Approximate values: calculated results with some random noise added.

Approximate r2SCAN+rVV10 with HSE06 band edges band offset VBM(film) − VBM(substrate) for BaAu<sub>2</sub>P<sub>4</sub>(001) (Fddd) on BaS<sub>3</sub>(100) (P-42<sub>1</sub>m): 0.88 eV.
In this work, the band offset VBM(film) − VBM(substrate) for C(111) (Fd-3m) on WSe<sub>2</sub>(0001) (P6<sub>3</sub>/mmc) at the approximate r2SCAN+rVV10 with HSE06 band edges level is about -1.1 eV.
We report the approximate r2SCAN+rVV10 with HSE06 band edges band offset VBM(film) − VBM(substrate) for CrBr<sub>3</sub>(0001) (R-3) on ZrO<sub>2</sub>(101) (P4<sub>2</sub>/nmc) as 0.01 eV.
As for I-42d ZnGeAs2(110) on F-43m YNiBi(110), the band offset VBM(film) − VBM(substrate) with approximate r2SCAN+rVV10 with HSE06 band edges comes out at about -0.42 eV.
The band offset VBM(film) − VBM(substrate) for ZnAl<sub>2</sub>Se<sub>4</sub>(001) (I-4) on Er<sub>2</sub>O<sub>2</sub>Se(01-11) (P-3m1) (remark: 4f levels left out), according to approximate r2SCAN+rVV10 with HSE06 band edges, is -0.88 eV.
Approximate r2SCAN+rVV10 with HSE06 band edges band offset VBM(film) − VBM(substrate) for TaON(11-1) (P2<sub>1</sub>/c) on RbCl(100) (Fm-3m): 1.2 eV.
